- TiZrC (space group No. 65), point defect v_{C}⁰, at the C-rich extreme: ML-DFT-r2SCAN E_form 2.97 eV
- Sn₂PtCe (space group No. 63), point defect v_{Pt}⁰, at the Pt-rich extreme: ML-DFT-r2SCAN E_form 2.26 eV
- Co₃Sr₂O₉ (space group No. 4), point defect v_{Sr}⁰, at the Sr-rich extreme: ML-r2SCAN+U E_form 9.51 eV
- Sb₂AsS (space group No. 166), point defect v_{Sb}⁰, at the Sb-rich extreme: ML-r2SCAN+rVV10 E_form -0.63 eV
- SnVTi₁₈As₂N₈ (space group No. 1), point defect Va_{As}⁰, at the As-rich extreme: ML-DFT-r2SCAN E_form 3.73 eV
- Pb₃Cu₅O₁₂ (space group No. 6), point defect v_{O}⁰, at the O-rich extreme: ML-DFT-r2SCAN E_form 0.31 eV
- In₅P₄S (space group No. 71), point defect v_{S}⁰, at the S-rich extreme: ML-DFT-r2SCAN E_form 2.17 eV
- InTlP₂S₆ (space group No. 2), point defect v_{S}⁰, at the S-rich extreme: ML-r2SCAN+rVV10 E_form 1.27 eV
- scandium orthotantalate (space group No. 109), point defect v_{O}⁰, at the O-rich extreme: ML-DFT-r2SCAN E_form 6.84 eV
- Bi₂Cd₂O₅ (space group No. 14), point defect v_{O}⁰, at the O-rich extreme: ML-DFT-r2SCAN E_form 3.07 eV
- Sc₃GeN₂ (space group No. 99), point defect v_{N}⁰, at the N-rich extreme: ML-DFT-r2SCAN E_form 4.11 eV
- CeAcO₅ (space group No. 2), point defect v_{O}⁰, at the O-rich extreme: ML-DFT-r2SCAN E_form 0.36 eV